Surrogate-model predictions

Fm-3m Al(100) on Fm-3m LiBr(100) was studied in estimated r2SCAN+rVV10 (remark: this method failed a lab check: work of separation), where its work of separation equals 0.3 J/m².
the orthorhombic Pd3Te2 (021)/rhombohedral KHoS2 (0001) interface was studied in estimated r2SCAN+rVV10 (remark: this method failed a lab check: work of separation), where its work of separation equals 0.4 J/m².
P4/mmm MnPt(110) on Pm-3m LaCd(111) was studied in estimated r2SCAN+rVV10, where its work of separation equals 2.7 J/m².
Within estimated r2SCAN+rVV10, the tetragonal Nb5Si3 (110)/cubic Ca (111) interface is found to have a work of separation of 2.3 J/m².
Within estimated r2SCAN+rVV10, the monoclinic Nb6C5 (11-1)/bcc Cs (110) interface is found to have a work of separation of 1 J/m².
Within estimated r2SCAN+rVV10, the cubic FeCo (110)/CrB-type NiB (111) interface is found to have a work of separation of 4.6 J/m².
Within estimated r2SCAN+rVV10, the orthorhombic PtSi (011)/tetragonal CuGaSe2 (103) interface (remark: this method failed a lab check: work of separation) is found to have a work of separation of 1.3 J/m².
Within estimated r2SCAN+rVV10, Cc Cu2SnS3(010) on R-3c LaAlO3(11-20) is found to have a work of separation of 1.1 J/m².
the orthorhombic IrSi (010)/tetragonal SrMoO4 (101) interface was studied in estimated r2SCAN+rVV10 (remark: this method failed a lab check: work of separation), where its work of separation equals 0.9 J/m².
the cubic V3Ge (100)/hexagonal TaSi2 (10-11) interface was studied in estimated r2SCAN+rVV10, where its work of separation equals 3.9 J/m².
Within estimated r2SCAN+rVV10, the cubic ZrRu (110)/orthorhombic Nb2C (100) interface is found to have a work of separation of 3.4 J/m².
the cubic Cs2SnCl6 (111)/rhombohedral Bi2GeTe4 (0001) interface was studied in estimated r2SCAN+rVV10, where its work of separation equals 0.2 J/m².